Machine-learning estimates, not calculations

YIr2 (110) [Fd-3m]/BiI3 (01-12) [R-3] interface; surrogate r2SCAN+rVV10 (remark: this method failed a lab check: work of separation); work of separation: 1.94 J/m²
MoP (10-10) [P-6m2]/K2PtCl4 (001) [P4/mmm] interface; surrogate r2SCAN+rVV10 (remark: this method failed a lab check: work of separation); work of separation: 0.25 J/m²
Cr (110) [Im-3m]/SrCuAs (10-10) [P6_3/mmc] interface; surrogate r2SCAN+rVV10 (remark: this method failed a lab check: work of separation); work of separation: 1.69 J/m²
P63/mmc RhTe(10-10) on I4/mcm Nb5Si3(110); surrogate r2SCAN+rVV10; work of separation: 2.75 J/m²
NdHg (110) [Pm-3m]/Ba4As2O (001) [I4/mmm] interface; surrogate r2SCAN+rVV10 (remark: this method failed a lab check: work of separation); work of separation: 0.87 J/m²
Bi4Se3 (0001) [R-3m]/TaO2 (100) [P4_2/mnm] interface; surrogate r2SCAN+rVV10; work of separation: 0.35 J/m²
La (001)/Ca-terminated CaSnO3 (010) stack; surrogate r2SCAN+rVV10 (remark: this method failed a lab check: a work of adhesion's change between two substrates); work of separation: 1.32 J/m²
Pnnm Pd2B(010) on Pm-3m Ti3AlC(100); surrogate r2SCAN+rVV10; work of separation: 3.22 J/m²
BAs (111)B [F-43m]/ZrSe2 (0001) [P-3m1] interface; surrogate r2SCAN+rVV10; work of separation: 0.83 J/m²
ScAs (100) [Fm-3m]/HfW2 (111) [Fd-3m] interface; surrogate r2SCAN+rVV10; work of separation: 3.05 J/m²
Ga(010) on Ti-ended Ti2SC(0001) (211 MAX structure); surrogate r2SCAN+rVV10 (remark: this method has passed no lab check, and failed one on pairs that react); work of separation: 3.45 J/m²
K (110) [Im-3m]/MgF2 (100) [P4_2/mnm] interface; surrogate r2SCAN+rVV10 (remark: this method failed a lab check: work of separation); work of separation: 0.43 J/m²